Rb2As4O11 (C2/m) was studied in ML-r²SCAN, where its effective mass of electrons equals 0.50 m₀.
Within ML-r2SCAN+U, orthorhombic GaRuLuO$_5$ (No. 55) is found to have an effective mass of electrons of 3.6 m₀.
Within ML-r2SCAN+rVV10, monoclinic ordered SrI$_{1.5}$Br$_{0.5}$ (No. 12) is found to have an effective mass of electrons of 0.67 m₀.
Within ML-r²SCAN, monoclinic C$_{12}$H$_8$CuN$_{10}$ (No. 14) is found to have an effective mass of electrons of 24.5 m₀.
Ca4MgSn2O9 (Pm-3m) was studied in ML-r²SCAN, where its effective mass of electrons equals 0.37 m₀.
Within ML-r2SCAN+U+rVV10, monoclinic Fe(IrH$_3$)$_2$C$_2$O$_4$ (No. 15) is found to have an effective mass of electrons of 2.68 m₀.
orthorhombic strontium diselenite (No. 61) was studied in ML-r²SCAN, where its effective mass of electrons equals 2.23 m₀.
Within ML-r2SCAN+rVV10, monoclinic RbCsSiS$_3$ (No. 12) is found to have an effective mass of electrons of 1.14 m₀.
Within ML-r2SCAN+rVV10, monoclinic CuCeBr$_6$ (No. 12) is found to have an effective mass of electrons of 9.4 m₀.
monoclinic Ce$_2$Ba$_3$K$_5$AsS$_{11}$ (No. 12) was studied in ML-r2SCAN+rVV10, where its effective mass of electrons equals 36 m₀.
orthorhombic gallium tantalate (No. 30) was studied in ML-r2SCAN+U, where its effective mass of electrons equals 1.73 m₀.
Within ML-r2SCAN+rVV10, KPrS2 (R-3m) is found to have an effective mass of electrons of 0.58 m₀.
monoclinic GaHCl$_2$ (No. 15) was studied in ML-r2SCAN+rVV10, where its effective mass of electrons equals 0.96 m₀.
Within ML-r2SCAN+rVV10, orthorhombic C$_5$H$_2$Cl$_2$N$_4$ (No. 19) is found to have an effective mass of electrons of 6.4 m₀.
Within ML-r2SCAN, without spin-orbit coupling, over all directions, Cd2FeGe2As5P3 (C2) is found to have an effective mass of electrons of 0.52 m₀.
NiV2F12 (P21) was studied in ML-r2SCAN+U, where its effective mass of electrons equals 23.8 m₀.